Properties predicted by machine learning (not first-principles results)

an ML model of a dielectric-dependent hybrid + SOC run on junction between potassium tantalate and LaxY1−xScO3 (x = 0.5) (substrate: Sr0.5Pb0.5TiO3(001)) (remark: this method failed a lab check) finished: E_v(first layer) - E_v(second layer) = -0.21 eV
ML-r2SCAN run on Sc2Pt [Pnma] finished: bulk modulus K = 101 GPa
ML-r2SCAN run on Bi2Si2O7 [P21/c, No. 14] (remark: without LO-TO splitting) finished: highest phonon wavenumber at q = 0 (without LO–TO splitting) = 1072 1/cm
ML-r²SCAN+U and HSE06 run on LaCoF7 [P21/c] finished: high-frequency dielectric constant ε_∞ = 2.69
ML-r2SCAN run on (10-11) Ti2PdP2 surface [P63/mmc, No. 194] finished: vacuum work function = 4.14 eV
an ML model of a dielectric-dependent hybrid + SOC run on junction between Na0.5Ag0.5Ta0.5Nb0.5O3 and lanthanum aluminate (substrate: Sr0.5Pb0.5SnO3(001)) (remark: this method failed a lab check) finished: E_c(second layer) - E_c(first layer) = 1.75 eV
ML-r2SCAN run on V2Sc2O5 [C2/m, No. 12] finished: high-frequency dielectric constant ε_∞ = 5.97
ML-r²SCAN+rVV10 with HSE06 band edges run on lanthanum monosulfide (100) [Fm-3m]/yttrium orthosilicate (10-1) [C2/c] stack (remark: this method failed a lab check) finished: Φ_Bn = 1.17 eV
ML-r²SCAN+rVV10 run on Na2TlPaTe4 [P2/m, No. 10] finished: CBM effective mass = 7.6 m_0
ML-r2SCAN run on La2Ca3In [Fmmm] finished: plasma frequency = 1.87 eV
ML-r²SCAN+rVV10 with HSE06 band edges run on zirconium (0001) on lanthanum aluminate (10−14) (rhombohedral perovskite structure) finished: Φ_Bn = 0.94 eV
ML-r2SCAN run on SrAuIn [Pnma, No. 62], Au and In on each other's sites, charge: 0 finished: close anti-site pair energy = 0.59 eV
ML-HSE06 + SOC run on junction between gallium arsenide and InxAl1−xP (x = 0.25) (substrate: AlAs0.375P0.625(001)) (remark: this method failed a lab check) finished: E_v(first layer) - E_v(second layer) = 1.01 eV
ML-r2SCAN run on HoO(NO3) [Aem2] finished: static dielectric constant ε_0 = 7.9
ML-r2SCAN run on WRuAs [Pnma], (100) surface finished: vacuum work function = 4.70 eV
ML-r2SCAN run on ordered Mg0.5Zn0.5Se [Pmn21, No. 31] finished: shear modulus = 22.1 GPa